Machine-learning estimates, not calculations

- alpha-quartz silica (P3221), (Ge_Si + N_i) complex: surrogate HSE06 hybrid DFT (remark: shallow levels aren't counted) (2+/1+) charge transition level above the VBM 0.74 eV
- 4H-silicon carbide, (Li_C + Sn_C) complex: ML-HSE06 hybrid DFT E_bind ((Li_C-Sn_C)′′ formed from Li_C′′ + Sn_C^×, positive = bound) 0.9 eV